{"compound": "film of Ni3Ge on InAlAs2(110)", "method": "ML-r2SCAN with HSE06 band edges", "remark": "this method failed a lab check", "n-type SBH [eV]": 0.5}
{"compound": "film of RuO2 on GaN(000-1)", "method": "ML-r2SCAN with HSE06 band edges", "remark": "this method failed a lab check", "n-type SBH [eV]": 1.8}
{"compound": "film of TiH2 on 3C-SiC(110)", "method": "ML-r2SCAN with HSE06 band edges", "remark": "this method failed a lab check", "n-type SBH [eV]": 0.3}
{"compound": "film of Zr3Si2 on 4H-SiC(0001)", "method": "ML-r2SCAN with HSE06 band edges", "remark": "this method failed a lab check", "n-type SBH [eV]": 1.0}
{"compound": "YH2 on GaP(110)", "method": "ML-r2SCAN with HSE06 band edges", "remark": "this method failed a lab check", "n-type SBH [eV]": 1.0}
{"compound": "film of ZrGe on AlGaN2(000-1)", "method": "ML-r2SCAN with HSE06 band edges", "remark": "this method failed a lab check", "n-type SBH [eV]": 1.5}
{"compound": "YSe on SiGe(001)", "method": "ML-r2SCAN with HSE06 band edges", "remark": "this method failed a lab check", "n-type SBH [eV]": 0.8}
{"compound": "film of YAs on ZnS(110)", "method": "ML-r2SCAN with HSE06 band edges", "remark": "this method failed a lab check", "n-type SBH [eV]": 1.2}
{"compound": "film of Gd3Si5 on 4H-SiC(0001)", "method": "ML-r2SCAN with HSE06 band edges", "remark": "this method failed a lab check; 4f levels left out", "n-type SBH [eV]": 1.0}
{"compound": "film of AuCu3 on Si(001), with Ba segregated at the interface", "method": "ML-r2SCAN with HSE06 band edges", "remark": "this method failed a lab check", "n-type SBH [eV]": 0.4}
{"compound": "film of HfOs on GaN(000-1)", "method": "ML-r2SCAN with HSE06 band edges", "remark": "this method failed a lab check", "n-type SBH [eV]": 1.1}
{"compound": "film of RhTe2 on 3C-SiC(001)", "method": "ML-r2SCAN with HSE06 band edges", "remark": "this method failed a lab check", "n-type SBH [eV]": 0.3}
{"compound": "film of AuGa on InAlP2(110)", "method": "ML-r2SCAN with HSE06 band edges", "remark": "this method failed a lab check", "n-type SBH [eV]": 1.3}
{"compound": "film of Zr2Ga on AlAs(001)", "method": "ML-r2SCAN with HSE06 band edges", "remark": "this method failed a lab check", "n-type SBH [eV]": 0.7}
{"compound": "film of CaSi2 on 6H-SiC(000-1)", "method": "ML-r2SCAN with HSE06 band edges", "remark": "this method failed a lab check", "n-type SBH [eV]": 2.4}
{"compound": "film of ZrNi2Ga on ZnO(000-1)", "method": "ML-r2SCAN with HSE06 band edges", "remark": "this method failed a lab check", "n-type SBH [eV]": 0.1}